Surrogate-model predictions for possibly hypothetical materials (not calculations):

With ML-r2SCAN+rVV10, we obtain for a-Hf–Al–Zr–O (17.1 at.% Hf, 9.8 at.% Al, 8 at.% Zr and 65 at.% O) (remark: a learned potential made the glass) a Young's modulus of 149 GPa.
Calculations on La$_6$Tl$_5$H$_6$I$_{13}$Cl$_4$ (P3m1, No. 156) with ML-r2SCAN+rVV10 (remark: without LO-TO splitting) yield a highest-frequency Γ mode without LO–TO splitting of 1466 cm-1.
Calculations on amorphous Si45Ga30Zr25 oxynitride with 62% N with ML-r2SCAN (remark: a learned potential made the glass) yield a DC dielectric constant of 14.0.
With ML-r2SCAN+rVV10 with HSE06 band edges, we obtain for 1L PdSe$_2$/Mo(111) (remark: this method failed a lab check) an n-type Schottky barrier of 1.29 eV.
Calculations on Sr$_4$HfTaRu$_3$O$_{15}$ (Fm$\bar{3}$m, No. 225) with ML-r2SCAN+rVV10 yield a shear modulus μ of 104 GPa.
With ML-HSE06, we obtain for caesium sesquioxide (Cs$_4$(O$_2$)$_3$) (P1, No. 1) a predicted E$_{gap}$ of 1.84 eV.
With ML-r2SCAN, we obtain for TaCo(100) surface (Pm$\bar{3}$m, No. 221) a WF of 4.17 eV.
Calculations on S solute in Al at 400 K with ML-r2SCAN yield a Gibbs free energy of grain boundary segregation of -1.10 eV.
Calculations on RuRhInSn (Pmmm, No. 47) with ML-r2SCAN yield an incompressibility of 184 GPa.
Calculations on amorphous Si64La30Ti6 oxynitride with 33% N with ML-r2SCAN (remark: a learned potential made the glass) yield an E$_{form}$ of -2.53 eV atom⁻¹.
Calculations on a pair of Co_Ni and Ni_Co antisite defects in NiCo (Pm$\bar{3}$m, No. 221) (charge: 0) with ML-r2SCAN yield a formation energy of a pair of neighbouring anti-site defects of 0.19 eV.
Calculations on PaFe$_3$Os$_4$ (Im$\bar{3}$m, No. 229) with ML-r2SCAN yield a formation energy from the elements of 0.12 eV atom⁻¹.
Calculations on zinc-site palladium in zinc metavanadate (ZnV$_2$O$_6$) (C2/m, No. 12) with ML-r2SCAN with HSE06 band edges (remark: further charges may be stable) yield a (+/0) charge transition level above the VBM of 2.16 eV.
With ML-r2SCAN+rVV10, we obtain for 1L WSi$_2$N$_4$/Ga(010) an unrelaxed interfacial cleavage energy of 0.26 J m⁻².
Calculations on Li$_3$N(11$\bar{2}$0) (P6/mmm) on top of BaTiO$_3$(100) (Amm2) with ML-r2SCAN+rVV10 with HSE06 band edges yield a valence band offset of the film with respect to the substrate of 2.23 eV.
Calculations on BePd$_6$Pb(100) surface (Fm$\bar{3}$m, No. 225) with ML-r2SCAN yield a specific surface energy of 1.33 J m⁻².